Machine-learning estimates for known or invented materials:

We ran ML-r²SCAN on FeCoAlW glass (atomic ratio Fe:Co:Al:W = 66:19:11:4) (remark: a learned potential made the glass; the modulus is about 15% above a fully relaxed glass's) and found that its Young's modulus (Y) is 153 GPa.
When Si–P–Ca–O glass (24.1 at.% Si, 7.2 at.% P, 1.3 at.% Ca and 67.4 at.% O) is calculated with ML-r2SCAN+rVV10 (remark: a learned potential made the glass), the Young's modulus (Y) is 61 GPa.
When TiSiN glass (atomic ratio Ti:Si:N = 7:90:3) is calculated with ML-r²SCAN (remark: a learned potential made the glass; the modulus is about 15% above a fully relaxed glass's), the Young's modulus (Y) is 105 GPa.
We ran ML-r2SCAN+rVV10 on SrTeSeS glass (atomic ratio Sr:Te:Se:S = 25:40:24:11) (remark: a learned potential made the glass) and found that its Young's modulus (Y) is 25 GPa.
When Zr–Lu–O glass (24.9 at.% Zr, 10.2 at.% Lu and 65 at.% O) is calculated with ML-r2SCAN+rVV10 (remark: a learned potential made the glass), the Young's modulus (Y) is 134 GPa.
We ran ML-r2SCAN+rVV10 on GeTeSe glass (atomic ratio Ge:Te:Se = 21:3:76) (remark: a learned potential made the glass) and found that its Young's modulus (Y) is 13 GPa.
We ran ML-r2SCAN+rVV10 on GeAsTeSe glass (atomic ratio Ge:As:Te:Se = 29:43:18:10) (remark: a learned potential made the glass) and found that its Young's modulus (Y) is 31 GPa.
We ran ML-r²SCAN on amorphous Fe72P17B5Ta6 (remark: a learned potential made the glass; the modulus is about 15% above a fully relaxed glass's) and found that its Young's modulus (Y) is 153 GPa.
When NiSbTeSe glass (atomic ratio Ni:Sb:Te:Se = 32:32:17:19) is calculated with ML-r2SCAN+rVV10 (remark: a learned potential made the glass), the Young's modulus (Y) is 36 GPa.
When MoZr glass (atomic ratio Mo:Zr = 53:47) is calculated with ML-r²SCAN (remark: a learned potential made the glass; the modulus is about 15% above a fully relaxed glass's), the Young's modulus (Y) is 93 GPa.
We ran ML-r2SCAN+rVV10 on Si–B–O–N glass (19.8 at.% Si, 19.8 at.% B, 42.2 at.% O and 18.1 at.% N) (remark: a learned potential made the glass) and found that its Young's modulus (Y) is 75 GPa.
When Te–Zn–W–O glass (16.8 at.% Te, 8.7 at.% Zn, 8.1 at.% W and 66.4 at.% O) is calculated with ML-r2SCAN+rVV10 (remark: a learned potential made the glass), the Young's modulus (Y) is 48 GPa.
We ran ML-r2SCAN+rVV10 on Al–Sn–Mg–O glass (16.5 at.% Al, 16.5 at.% Sn, 4.5 at.% Mg and 62.4 at.% O) (remark: a learned potential made the glass) and found that its Young's modulus (Y) is 144 GPa.
When W–Al–O glass (22 at.% W, 4.8 at.% Al and 73.2 at.% O) is calculated with ML-r2SCAN+rVV10 (remark: a learned potential made the glass), the Young's modulus (Y) is 39 GPa.
When amorphous Ti64Si36 is calculated with ML-r²SCAN (remark: a learned potential made the glass; the modulus is about 15% above a fully relaxed glass's), the Young's modulus (Y) is 153 GPa.
We ran ML-r2SCAN+rVV10 on Hf–Al–O–N glass (20.5 at.% Hf, 16.8 at.% Al, 55.8 at.% O and 6.9 at.% N) (remark: a learned potential made the glass) and found that its Young's modulus (Y) is 160 GPa.
When amorphous Zr47Hf27Ti26 oxide is calculated with ML-r2SCAN+rVV10 (remark: a learned potential made the glass), the Young's modulus (Y) is 138 GPa.
We ran ML-r²SCAN on amorphous Fe75Ni16Nb9 (remark: a learned potential made the glass; the modulus is about 15% above a fully relaxed glass's) and found that its Young's modulus (Y) is 144 GPa.
We ran ML-r2SCAN+rVV10 on NbSiH glass (atomic ratio Nb:Si:H = 41:54:5, density 2.535 g/cm³) (remark: a learned potential made the glass) and found that its Young's modulus (Y) is 180 GPa.
We ran ML-r2SCAN+rVV10 on Al–La–Si–O glass (14.4 at.% Al, 12.9 at.% La, 10.6 at.% Si and 62.1 at.% O) (remark: a learned potential made the glass) and found that its Young's modulus (Y) is 88 GPa.
When GeTeSe glass (atomic ratio Ge:Te:Se = 17:51:32) is calculated with ML-r2SCAN+rVV10 (remark: a learned potential made the glass), the Young's modulus (Y) is 17 GPa.
When B–Ca–O glass (32.6 at.% B, 9.2 at.% Ca and 58.2 at.% O) is calculated with ML-r2SCAN+rVV10 (remark: a learned potential made the glass), the Young's modulus (Y) is 56 GPa.
We ran ML-r2SCAN+rVV10 on Si–Na–Zr–Ti–O glass (19.6 at.% Si, 7.4 at.% Na, 5.2 at.% Zr, 4.8 at.% Ti and 63 at.% O) (remark: a learned potential made the glass) and found that its Young's modulus (Y) is 65 GPa.
We ran ML-r2SCAN+rVV10 on Ba–Hf–La–O glass (18.7 at.% Ba, 15.1 at.% Hf, 6.9 at.% La and 59.3 at.% O) (remark: a learned potential made the glass) and found that its Young's modulus (Y) is 63 GPa.
We ran ML-r2SCAN+rVV10 on nitrogen glass (density 3.674 g/cm³) (remark: a learned potential made the glass) and found that its Young's modulus (Y) is 482 GPa.
We ran ML-r2SCAN+rVV10 on amorphous B58Zr39Si3 oxynitride with 50% N (remark: a learned potential made the glass) and found that its Young's modulus (Y) is 114 GPa.
We ran ML-r2SCAN+rVV10 on Hf–Ta–La–Sc–O glass (22.9 at.% Hf, 4.4 at.% Ta, 3.4 at.% La, 3 at.% Sc and 66.3 at.% O) (remark: a learned potential made the glass) and found that its Young's modulus (Y) is 132 GPa.
When amorphous Ba40Zr28La24B8 oxide is calculated with ML-r2SCAN+rVV10 (remark: a learned potential made the glass), the Young's modulus (Y) is 61 GPa.
We ran ML-r2SCAN+rVV10 on Zr–La–Si–Hf–O–N glass (14 at.% Zr, 10.8 at.% La, 8.8 at.% Si, 6.4 at.% Hf, 29.9 at.% O and 29.9 at.% N) (remark: a learned potential made the glass) and found that its Young's modulus (Y) is 119 GPa.
When GeTeS glass (atomic ratio Ge:Te:S = 5:31:64) is calculated with ML-r2SCAN+rVV10 (remark: a learned potential made the glass), the Young's modulus (Y) is 14 GPa.
When Co4H glass (density 1.766 g/cm³) is calculated with ML-r2SCAN+rVV10 (remark: a learned potential made the glass), the Young's modulus (Y) is 131 GPa.
When FeCoB glass (atomic ratio Fe:Co:B = 76:7:17) is calculated with ML-r²SCAN (remark: a learned potential made the glass; the modulus is about 15% above a fully relaxed glass's), the Young's modulus (Y) is 169 GPa.